Output of a DFT surrogate for materials that may not exist (not simulated directly):

ML-r2SCAN+rVV10 with HSE06 band edges run on BiOBr monolayer/VSe2 (remark: this method failed a lab check) finished: electron Schottky barrier = 0.34 eV
ML-r2SCAN+rVV10 with HSE06 band edges run on MoSe2 monolayer/NiSi2 (111) (remark: this method failed a lab check) finished: electron Schottky barrier = 0.70 eV
ML-r2SCAN+rVV10 with HSE06 band edges run on TiS3 monolayer/Cu (110) (remark: this method failed a lab check) finished: electron Schottky barrier = 0.20 eV
ML-r2SCAN+rVV10 with HSE06 band edges run on monolayer arsenene on Sn(100) (remark: this method failed a lab check) finished: electron Schottky barrier = 0.70 eV
ML-r2SCAN+rVV10 with HSE06 band edges run on monolayer ZrNCl on AuAl2(111) (remark: this method failed a lab check) finished: electron Schottky barrier = 0.11 eV
ML-r2SCAN+rVV10 with HSE06 band edges run on MoS2 monolayer/Tl (10-10) (remark: this method failed a lab check) finished: electron Schottky barrier = 0.24 eV
ML-r2SCAN+rVV10 with HSE06 band edges run on InSe monolayer/HfN (100) (remark: this method failed a lab check) finished: electron Schottky barrier = 0.43 eV
ML-r2SCAN+rVV10 with HSE06 band edges run on PtSe2 monolayer/PtTe (remark: this method failed a lab check) finished: electron Schottky barrier = 0.84 eV
ML-r2SCAN+rVV10 with HSE06 band edges run on PdS2 monolayer/WSi2 (110) (remark: this method failed a lab check) finished: electron Schottky barrier = 0.72 eV
ML-r2SCAN+rVV10 with HSE06 band edges run on MoSe2 monolayer/Ni (100) (remark: this method failed a lab check) finished: electron Schottky barrier = 0.83 eV
ML-r2SCAN+rVV10 with HSE06 band edges run on monolayer GaS on Sn(101) (remark: this method failed a lab check) finished: electron Schottky barrier = 0.62 eV
ML-r2SCAN+rVV10 with HSE06 band edges run on HfS2 monolayer/Ru (10-10) (remark: this method failed a lab check) finished: electron Schottky barrier = 0.56 eV
ML-r2SCAN+rVV10 with HSE06 band edges run on ZrS2 monolayer/Pd (110) (remark: this method failed a lab check) finished: electron Schottky barrier = 0.61 eV
ML-r2SCAN+rVV10 with HSE06 band edges run on SnO monolayer/1T-TaS2 (remark: this method failed a lab check) finished: electron Schottky barrier = 2.81 eV
ML-r2SCAN+rVV10 with HSE06 band edges run on monolayer SnS on Sc(10-10) (remark: this method failed a lab check) finished: electron Schottky barrier = 0.80 eV
ML-r2SCAN+rVV10 with HSE06 band edges run on SnS2 monolayer/Cu (111) (remark: this method failed a lab check) finished: electron Schottky barrier = 0.25 eV
ML-r2SCAN+rVV10 with HSE06 band edges run on monolayer WSi2N4 on W(110) (remark: this method failed a lab check) finished: electron Schottky barrier = 1.09 eV
ML-r2SCAN+rVV10 with HSE06 band edges run on SnS2 monolayer/V (110) (remark: this method failed a lab check) finished: electron Schottky barrier = 1.04 eV
ML-r2SCAN+rVV10 with HSE06 band edges run on GaTe monolayer/TaN (110) (remark: this method failed a lab check) finished: electron Schottky barrier = 0.66 eV
ML-r2SCAN+rVV10 with HSE06 band edges run on monolayer HfSe2 on TiN(100) (remark: this method failed a lab check) finished: electron Schottky barrier = 0.14 eV
ML-r2SCAN+rVV10 with HSE06 band edges run on BiOI monolayer/Rh (111) (remark: this method failed a lab check) finished: electron Schottky barrier = -0.41 eV
ML-r2SCAN+rVV10 with HSE06 band edges run on ZrS2 monolayer/Au (110) (remark: this method failed a lab check) finished: electron Schottky barrier = 0.33 eV
ML-r2SCAN+rVV10 with HSE06 band edges run on MoSi2N4 monolayer/Bi (0001) (remark: this method failed a lab check) finished: electron Schottky barrier = 0.30 eV